{"compound": "a-SiO₂/(Mo,Ni)Ox/a-HfO₂ (Mo:Ni = 75:25 in the interlayer)", "method": "ML-r²SCAN", "remark": "a learned potential made the glass; this method failed a lab check; the HfO2 is largely crystalline", "ΔVt [V]": -0.22}
{"compound": "RbZnTaO₄(1 0 1) surface", "space_group": "P2₁, #4", "system": "from the bulk band edges", "method": "ML-HSE", "ionisation energy [eV]": 7.1}
{"compound": "Ti₄SbAuN₂", "space_group": "R3m, #160", "method": "ML-r²SCAN", "direction-averaged coefficient of linear thermal expansion (CLTE) at 300 K [ppm/°C]": 10}
{"compound": "Pnma Sr₂Ge (010) on P2₁/c La₂SiO₅ (101̄)", "method": "ML-r2SCAN+rVV10", "remark": "this method failed a lab check", "work of separation per unit area [J/m^2]": 1.1}
{"compound": "a-SiO₂/(Tb,Y)Ox/a-HfO₂ (Tb:Y = 75:25 in the interlayer)", "method": "ML-r²SCAN", "remark": "a learned potential made the glass; this method failed a lab check; the HfO2 is largely crystalline", "ΔVt [V]": -0.41}
{"compound": "Pb (110)/1L HfS₂", "method": "ML-r2SCAN+rVV10 with HSE06 band edges", "remark": "this method failed a lab check", "Ec − EF at the interface [eV]": 0.2}
{"compound": "Cs₂Nd₂IrO₇", "space_group": "R3̄c, #167", "system": "300 K", "method": "ML-r²SCAN", "lattice thermal conductivity without isotope scattering [W/mK]": 2.6}
{"compound": "VPt/BeTe (001) contact", "method": "ML-r2SCAN with HSE06 band edges", "remark": "this method failed a lab check", "Ec − EF at the interface [eV]": 2.1}
{"compound": "WC/AlGaN₂ (0001̄) contact", "method": "ML-r²SCAN", "interfacial energy σ [J/m^2]": 2.5}
{"compound": "a-SiO₂/(Ba,Al)Ox/a-HfO₂ (Ba:Al = 75:25 in the interlayer)", "method": "ML-r²SCAN", "remark": "a learned potential made the glass; this method failed a lab check; the HfO2 is largely crystalline", "ΔVt [V]": -1.08}
{"compound": "YF₃ (001) (β-YF3 structure)–TiN (001) interface", "method": "ML-r2SCAN+rVV10 with HSE06 band edges", "Ec − EF at the interface [eV]": 2.9}
{"compound": "BaCa₂Mg", "space_group": "I4/mmm, #139", "system": "neutral Ca monovacancy (V_Ca), Ca-rich", "method": "ML-r²SCAN", "energy of formation [eV]": 1.0}
{"compound": "DyBi2O4I", "space_group": "P4/mmm", "system": "Mg on Dy's site", "method": "ML-HSE", "remark": "further charges may be stable; 4f levels left out", "acceptor ionization energy (0/-) [eV]": 0.0}
{"compound": "non-crystalline Sr₀.₄₈Al₀.₃Si₀.₂₂Ox", "method": "ML-r²SCAN", "remark": "a learned potential made the glass", "predicted electronic band gap taking tail states into account [eV]": 3.9}
{"compound": "Ba₃Tb₄Er₂Se₁₂", "space_group": "I4̄2d, #122", "method": "ML-GW (G0W0 from r2SCAN)", "remark": "4f levels left out", "predicted band gap Eg [eV]": 2.8}
{"compound": "Er₃Rh₂Ti₃(112̄1) surface", "space_group": "P6̄2m, #189", "method": "ML-r²SCAN", "surface energy γ [J/m^2]": 1.4}